{"compound": "CdRb₂Ge", "space_group": "Cmcm, no. 63", "system": "Hᵢ", "method": "an ML model of the study of a defect (r2SCAN, against HSE06's band edges)", "remark": "further charges may be stable", "defect formation energy E_f (EF at midgap, most favorable chemical potentials) [eV]": 0.75}